Estimates from a network trained on simulations for known or invented materials (not simulated directly).

1. TiS2–ML α-In2Se3 (tetrahedral In down) interface: ML-r2SCAN+rVV10 unrelaxed work of separation 0.2 J/m²
2. monolayer α-In2Se3 (tetrahedral In down) on Ni(111): ML-r2SCAN+rVV10 unrelaxed work of separation 1.3 J/m²